# Estimates from a network trained on simulations (not simulated directly)

Formula	Space group	System	Method	Result
triclinic CuS₃Cl₂O₃	P1̄	(111) face	ML-DFT-r2SCAN	r2SCAN Ead(H₂O) -0.58 eV
tetragonal Fe₂CeP₂	I4/mmm	(001) face	ML-DFT-r2SCAN	nitrogen adsorption energy calculated with the r²SCAN functional -1.49 eV
orthorhombic Pt₄MgSi	Cmmm	(130) face	ML-RPBE	DFT (RPBE) adsorption energy for O* 0.23 eV
hexagonal CoScSb	P6₃mc	(101̄0) face	ML-DFT-r2SCAN	r2SCAN Ead(H₂O) -1.09 eV